Neural-network predictions for real and hypothetical materials.

Sb(0001) coating on Hf-terminated SrHfO3(101) / ML-r²SCAN+rVV10 with HSE06 band edges / electron barrier: 3.44 eV
In(101) on YAlO3(001) (orthorhombic perovskite structure) / ML-r²SCAN+rVV10 with HSE06 band edges / electron barrier: 3.24 eV
Pb(001) on YVO4(110) (zircon structure) / ML-r²SCAN+rVV10 with HSE06 band edges / electron barrier: 0.28 eV
RuAl(110) coating on ZnTiO3(10−14) / ML-r²SCAN+rVV10 with HSE06 band edges / electron barrier: 1.38 eV
Sb(0001) coating on YAlO3(100) / ML-r²SCAN+rVV10 with HSE06 band edges / electron barrier: 3.80 eV
Ni(111) coating on ZnO(11−20) / ML-r²SCAN+rVV10 with HSE06 band edges / electron barrier: 0.20 eV
Sc(0001) on AlPO4(10−12) (berlinite structure) / ML-r²SCAN+rVV10 with HSE06 band edges / electron barrier: 2.29 eV
Pt3Sn(111) on BaSO4(001) (baryte structure) / ML-r²SCAN+rVV10 with HSE06 band edges / electron barrier: 4.65 eV